Surrogate-model predictions

Within estimated r2SCAN, diffusing As interstitials in charge state -1 in SiC (P63mc) (4H) is found to have a rate-limiting migration barrier of 1.69 eV.
Within ML-predicted HSE06, Fe substituting Be and migrating via a Be vacancy, q = 0 in wurtzite BeO is found to have a migration barrier of 2.56 eV.